Properties predicted by machine learning

ML-r2SCAN meta-GGA run on NpIn₁₀Te₆Ir₂Ru₂ [Pmn2₁] finished: predicted energy band gap = 0.00 eV
ML-r2SCAN meta-GGA run on YMnGe [Pnma], (201) face finished: WF = 3.48 eV
ML-r²SCAN+rVV10 run on P63/mmc Sm(0001) on F-43m GaAs(110), fit 2 (remark: this method failed a lab check) finished: work of separation W_sep = 2.29 J m⁻²
ML-r2SCAN meta-GGA run on Y₃Ga₄Ge₄ [C2/m] finished: bulk modulus K = 76 GPa
ML-r²SCAN+rVV10 run on CaBe₃Pb₄Se₂S₆ [R3m], (101̄7) face finished: ionization potential = 5.10 eV
ML-r²SCAN, from the Fermi surface run on LuC [Fm3̄m] finished: mean plasma energy ħω_p = 7.11 eV
ML-r²SCAN+rVV10 run on LaPO₄(001) (monazite structure) covered by Na(110) (remark: this method failed a lab check) finished: work of separation W_sep = 0.53 J m⁻²
ML-r2SCAN meta-GGA run on amorphous Hf79Al21 oxynitride with 13% N (remark: a learned potential made the glass) finished: static relative permittivity = 18.6
ML-HSE06 hybrid DFT run on NASICON-type KSn₂(PO₄)₃, Al replacing Sn (remark: further charges may be stable) finished: transition level ε(+/0) measured from the VBM = 0.43 eV
ML-r²SCAN+rVV10 run on Sr4Mg2RuTe4 [I4/mmm] finished: predicted energy band gap = 0.00 eV
ML-r2SCAN meta-GGA run on Mn₂FeInN [P4/mmm] finished: predicted energy band gap = 0.00 eV
ML-r2SCAN meta-GGA run on Ti₆Fe₂Sb₂Rh₂Au [P6̄2m] finished: formation energy from the elements = -0.49 eV atom⁻¹